Surrogate-model predictions

crystal  system  theory  migration barrier [eV]
3C-SiC  diffusion of carbon-site bismuth via carbon vacancies, q=-1  ML-HSE06  5.3
wurtzite GaN  diffusion of gallium-site niobium via gallium vacancies, q=-1  ML-r2SCAN  2.72